ML-r2SCAN+U gives Ni<sub>3</sub>Mn<sub>9</sub>O<sub>16</sub>(1-10) [No. 1] (from the bulk band edges) an ionization potential of 4.9 eV.
ML-r2SCAN gives LiAgSc<sub>2</sub>S<sub>4</sub>(112) [No. 74] (from the bulk band edges) an ionization potential of 5.3 eV.
ML-r2SCAN gives the (10-1) surface of TlGaSe2 [C2/c] (from the bulk band edges) an ionization potential of 5.1 eV.
ML-r2SCAN predicts that GaPuSbO<sub>6</sub>(100) [No. 102] (from the bulk band edges) has an ionization potential of 7.2 eV.
ML-HSE06 gives C<sub>14</sub>H<sub>14</sub>N<sub>2</sub>O(01-1) [No. 2] (from the bulk band edges) an ionization potential of 5.7 eV.
ML-HSE06 gives Na<sub>3</sub>Sc<sub>3</sub>ZrS<sub>8</sub>(10-10) [No. 166] (from the bulk band edges) an ionization potential of 6.1 eV.
ML-HSE06 predicts that BaMn(BO<sub>3</sub>)<sub>2</sub>(12-3) [No. 1] (from the bulk band edges) has an ionization potential of 7.3 eV.
ML-HSE06 predicts that Mg<sub>2</sub>PdF<sub>6</sub>(001) [No. 3] (from the bulk band edges) has an ionization potential of 9.1 eV.